Learned estimates of DFT results (not first-principles results).

With an ML model of a learned potential, we obtain for amorphous Si26As24Sb16Te28Se6 (at.%) a density ρ of 4.71 g/cm3.
Calculations on Hf2NbRu3 (P4/mmm) with ML-DFT (r2SCAN) yield an ωp of 4.07 eV.
With ML-hybrid DFT (HSE06), we obtain for Tb on Zn's site in ZnSe (P63mc) (remark: further charges may be stable; 4f levels left out) an ε(+/0) − Ev of 2.47 eV.
Calculations on Nb7VP12 (Pm, monoclinic) with ML-DFT (r2SCAN) yield a bulk modulus B of 161 GPa.
With ML-r²SCAN+rVV10, we obtain for amorphous B44N30H18C8 (density 1.580 g/cm³) (remark: a learned potential made the glass) an elastic modulus of 89 GPa.
With ML-r²SCAN+rVV10, we obtain for Cs3RbNi2Bi2 (P3m1) an electron effective mass m* of 0.71 m_0.
With ML-DFT (r2SCAN), we obtain for S and Te on each other's sites in TeS2O8 (R3m) (charge: 0) an antisite pair formation energy (nearby sites) of 2.25 eV.
With ML-hybrid DFT (HSE06), we obtain for Th2Ge3Bi9 (Imma) a predicted band gap of 0.00 eV.